# Approximate values from a learned model (not simulated directly)

ML-r2SCAN+U run on MoB2O4 [I-42d], (001) surface, from the bulk band edges finished: ionisation energy = 5.9 eV
ML-HSE06+D3 run on ordered As2Se0.75S2.25 [P-1, No. 2] finished: εs = 14